Predictions of a model fitted to DFT

Q: What does ML-HSE06+SOC give for CdTe/Zn0.3125Cd0.6875Te on CdTe(110) (remark: this method failed a lab check)?
A: The E<sub>v</sub>(CdTe) - E<sub>v</sub>(Zn<sub>0.3125</sub>Cd<sub>0.6875</sub>Te) is -0.06 eV.

Task: estimate the ML-HSE06+SOC result for In<sub>0.9375</sub>Ga<sub>0.0625</sub>Sb/InSb grown on In<sub>0.75</sub>Ga<sub>0.25</sub>Sb(001) (remark: this method failed a lab check).
Answer: E<sub>v</sub>(In<sub>0.9375</sub>Ga<sub>0.0625</sub>Sb) - E<sub>v</sub>(InSb) -0.01 eV

Q: What does ML-HSE06+SOC give for AlAs<sub>0.1875</sub>P<sub>0.8125</sub>/Sn<sub>0.875</sub>Ge<sub>0.125</sub> grown on Si(001) (remark: this method failed a lab check)?
A: The E<sub>v</sub>(AlAs<sub>0.1875</sub>P<sub>0.8125</sub>) - E<sub>v</sub>(Sn<sub>0.875</sub>Ge<sub>0.125</sub>) is -2.03 eV.

Task: estimate the ML-HSE06+SOC result for InAs/GaAs<sub>0.5625</sub>Sb<sub>0.4375</sub> grown on AlAs<sub>0.1875</sub>Sb<sub>0.8125</sub>(001) (remark: this method failed a lab check).
Answer: E<sub>v</sub>(InAs) - E<sub>v</sub>(GaAs<sub>0.5625</sub>Sb<sub>0.4375</sub>) -0.42 eV

Q: What does ML-HSE06+SOC give for HgS/GaAs on GaAs0.4375P0.5625(110) (remark: this method failed a lab check)?
A: The E<sub>v</sub>(HgS) - E<sub>v</sub>(GaAs) is -0.45 eV.

Task: estimate the ML-HSE06+SOC result for In<sub>0.1875</sub>Al<sub>0.75</sub>Ga<sub>0.0625</sub>As/Al<sub>0.625</sub>Ga<sub>0.375</sub>P grown on AlAs<sub>0.4375</sub>P<sub>0.5625</sub>(001) (remark: this method failed a lab check).
Answer: E<sub>v</sub>(In<sub>0.1875</sub>Al<sub>0.75</sub>Ga<sub>0.0625</sub>As) - E<sub>v</sub>(Al<sub>0.625</sub>Ga<sub>0.375</sub>P) 0.53 eV

Task: estimate the ML-HSE06+SOC result for In<sub>0.0625</sub>Ga<sub>0.9375</sub>As<sub>0.125</sub>Sb<sub>0.875</sub>/In<sub>0.25</sub>Al<sub>0.75</sub>As grown on InP(001) (remark: this method failed a lab check).
Answer: E<sub>v</sub>(In<sub>0.0625</sub>Ga<sub>0.9375</sub>As<sub>0.125</sub>Sb<sub>0.875</sub>) - E<sub>v</sub>(In<sub>0.25</sub>Al<sub>0.75</sub>As) 1.13 eV

Task: estimate the ML-HSE06+SOC result for Hg<sub>0.1875</sub>Zn<sub>0.8125</sub>S<sub>0.25</sub>Se<sub>0.75</sub>/GaSb grown on In<sub>0.1875</sub>Ga<sub>0.8125</sub>Sb(001) (remark: this method failed a lab check).
Answer: E<sub>v</sub>(Hg<sub>0.1875</sub>Zn<sub>0.8125</sub>S<sub>0.25</sub>Se<sub>0.75</sub>) - E<sub>v</sub>(GaSb) -1.02 eV

Task: estimate the ML-HSE06+SOC result for GaAs<sub>0.0625</sub>Sb<sub>0.9375</sub>/In<sub>0.0625</sub>Al<sub>0.9375</sub>As<sub>0.125</sub>Sb<sub>0.875</sub> grown on Zn<sub>0.75</sub>Mg<sub>0.25</sub>Te(110) (remark: this method failed a lab check).
Answer: E<sub>v</sub>(GaAs<sub>0.0625</sub>Sb<sub>0.9375</sub>) - E<sub>v</sub>(In<sub>0.0625</sub>Al<sub>0.9375</sub>As<sub>0.125</sub>Sb<sub>0.875</sub>) 0.46 eV

Task: estimate the ML-HSE06+SOC result for GaAs<sub>0.3125</sub>Sb<sub>0.6875</sub>/In<sub>0.5625</sub>Al<sub>0.4375</sub>As<sub>0.5625</sub>Sb<sub>0.4375</sub> grown on GaSb(001) (remark: this method failed a lab check).
Answer: E<sub>v</sub>(GaAs<sub>0.3125</sub>Sb<sub>0.6875</sub>) - E<sub>v</sub>(In<sub>0.5625</sub>Al<sub>0.4375</sub>As<sub>0.5625</sub>Sb<sub>0.4375</sub>) 0.42 eV

Task: estimate the ML-HSE06+SOC result for ZnS<sub>0.375</sub>Te<sub>0.625</sub>/In<sub>0.1875</sub>Al<sub>0.8125</sub>As grown on AlSb(001) (remark: this method failed a lab check).
Answer: E<sub>v</sub>(ZnS<sub>0.375</sub>Te<sub>0.625</sub>) - E<sub>v</sub>(In<sub>0.1875</sub>Al<sub>0.8125</sub>As) -0.05 eV

Q: What does ML-HSE06+SOC give for InSb/Al<sub>0.75</sub>Ga<sub>0.25</sub>As<sub>0.0625</sub>Sb<sub>0.9375</sub> grown on In<sub>0.25</sub>Al<sub>0.75</sub>Sb(001) (remark: this method failed a lab check)?
A: The E<sub>v</sub>(InSb) - E<sub>v</sub>(Al<sub>0.75</sub>Ga<sub>0.25</sub>As<sub>0.0625</sub>Sb<sub>0.9375</sub>) is 0.47 eV.

Q: What does ML-HSE06+SOC give for In<sub>0.6875</sub>Al<sub>0.3125</sub>P/AlP<sub>0.875</sub>Sb<sub>0.125</sub> grown on GaAs(001) (remark: this method failed a lab check)?
A: The E<sub>v</sub>(In<sub>0.6875</sub>Al<sub>0.3125</sub>P) - E<sub>v</sub>(AlP<sub>0.875</sub>Sb<sub>0.125</sub>) is -0.06 eV.

Q: What does ML-HSE06+SOC give for Zn<sub>0.625</sub>Mg<sub>0.375</sub>S<sub>0.125</sub>Te<sub>0.875</sub>/GaAs<sub>0.1875</sub>Sb<sub>0.8125</sub> grown on ZnTe(001) (remark: this method failed a lab check)?
A: The E<sub>v</sub>(Zn<sub>0.625</sub>Mg<sub>0.375</sub>S<sub>0.125</sub>Te<sub>0.875</sub>) - E<sub>v</sub>(GaAs<sub>0.1875</sub>Sb<sub>0.8125</sub>) is -1.01 eV.

Q: What does ML-HSE06+SOC give for Al<sub>0.25</sub>Ga<sub>0.75</sub>Sb/In<sub>0.5625</sub>Al<sub>0.4375</sub>Sb grown on InAs(110) (remark: this method failed a lab check)?
A: The E<sub>v</sub>(Al<sub>0.25</sub>Ga<sub>0.75</sub>Sb) - E<sub>v</sub>(In<sub>0.5625</sub>Al<sub>0.4375</sub>Sb) is -0.12 eV.

Task: estimate the ML-HSE06+SOC result for Si<sub>0.125</sub>Ge<sub>0.875</sub>/Si<sub>0.0625</sub>Ge<sub>0.9375</sub> grown on Si(001) (remark: this method failed a lab check).
Answer: E<sub>v</sub>(Si<sub>0.125</sub>Ge<sub>0.875</sub>) - E<sub>v</sub>(Si<sub>0.0625</sub>Ge<sub>0.9375</sub>) -0.07 eV

Task: estimate the ML-HSE06+SOC result for Ge<sub>0.90625</sub>Sn<sub>0.09375</sub>/In<sub>0.875</sub>Al<sub>0.125</sub>P grown on GaAs(001) (remark: this method failed a lab check).
Answer: E<sub>v</sub>(Ge<sub>0.90625</sub>Sn<sub>0.09375</sub>) - E<sub>v</sub>(In<sub>0.875</sub>Al<sub>0.125</sub>P) 1.12 eV

Task: estimate the ML-HSE06+SOC result for GaAs/In<sub>0.4375</sub>Al<sub>0.5625</sub>As<sub>0.875</sub>P<sub>0.125</sub> grown on InP(001) (remark: this method failed a lab check).
Answer: E<sub>v</sub>(GaAs) - E<sub>v</sub>(In<sub>0.4375</sub>Al<sub>0.5625</sub>As<sub>0.875</sub>P<sub>0.125</sub>) 0.50 eV

Q: What does ML-HSE06+SOC give for Zn0.75Cd0.25S0.5Te0.5/Al0.125Ga0.875As0.0625Sb0.9375 on InP(001) (remark: this method failed a lab check)?
A: The E<sub>v</sub>(Zn<sub>0.75</sub>Cd<sub>0.25</sub>S<sub>0.5</sub>Te<sub>0.5</sub>) - E<sub>v</sub>(Al<sub>0.125</sub>Ga<sub>0.875</sub>As<sub>0.0625</sub>Sb<sub>0.9375</sub>) is -1.27 eV.

Task: estimate the ML-HSE06+SOC result for In<sub>0.5625</sub>Al<sub>0.0625</sub>Ga<sub>0.375</sub>As/In<sub>0.125</sub>Al<sub>0.875</sub>As grown on GaSb(001) (remark: this method failed a lab check).
Answer: E<sub>v</sub>(In<sub>0.5625</sub>Al<sub>0.0625</sub>Ga<sub>0.375</sub>As) - E<sub>v</sub>(In<sub>0.125</sub>Al<sub>0.875</sub>As) 0.25 eV

Q: What does ML-HSE06+SOC give for In0.375Ga0.625As/In0.75Ga0.25As on InP(001) (remark: this method failed a lab check)?
A: The E<sub>v</sub>(In<sub>0.375</sub>Ga<sub>0.625</sub>As) - E<sub>v</sub>(In<sub>0.75</sub>Ga<sub>0.25</sub>As) is -0.02 eV.

Task: estimate the ML-HSE06+SOC result for In0.125Al0.875N/In0.0625Ga0.9375N on GaN(0001) (remark: this method failed a lab check).
Answer: E<sub>v</sub>(In<sub>0.125</sub>Al<sub>0.875</sub>N) - E<sub>v</sub>(In<sub>0.0625</sub>Ga<sub>0.9375</sub>N) -0.51 eV

Task: estimate the ML-HSE06+SOC result for Si<sub>0.625</sub>Ge<sub>0.375</sub>/Si<sub>0.8125</sub>Ge<sub>0.1875</sub> grown on Si(110) (remark: this method failed a lab check).
Answer: E<sub>v</sub>(Si<sub>0.625</sub>Ge<sub>0.375</sub>) - E<sub>v</sub>(Si<sub>0.8125</sub>Ge<sub>0.1875</sub>) 0.21 eV

Task: estimate the ML-HSE06+SOC result for AlAs<sub>0.5</sub>Sb<sub>0.5</sub>/In<sub>0.25</sub>Al<sub>0.75</sub>As<sub>0.75</sub>Sb<sub>0.25</sub> grown on InAs(001) (remark: this method failed a lab check).
Answer: E<sub>v</sub>(AlAs<sub>0.5</sub>Sb<sub>0.5</sub>) - E<sub>v</sub>(In<sub>0.25</sub>Al<sub>0.75</sub>As<sub>0.75</sub>Sb<sub>0.25</sub>) 0.00 eV